A fitted model's guesses for possibly hypothetical materials (not first-principles results)

formula; symmetry; theory; result
SbBa16Ga15O24; No. 146; ML-GW (G0W0@r2SCAN); predicted energy band gap 1.7 eV
CeSiNO5; No. 144; ML-r2SCAN+U and HSE06; optical dielectric constant 3.2
SrAu2S4; I41/a; ML-r2SCANh; static dielectric constant ε_0 10
PtCoC2Se2N2O2; No. 14; ML-r2SCAN+rVV10; hole mass 2.0 m0
Hf2CoNa2O6; No. 12; ML-r2SCAN+U; hole mass 12 m0
solid solution of copper in rhodium at a temperature of 500 K; -; ML-DFT (r2SCAN); Gibbs free energy of grain boundary segregation -0.2 eV
(10-12) Ca2ZrH3 surface; No. 164; ML-RPBE; RPBE-calculated hydrogen adsorption energy ΔE_H* -0.7 eV
Mg2La7N8; No. 164; ML-DFT (r2SCAN); formation enthalpy -1.3 eV per atom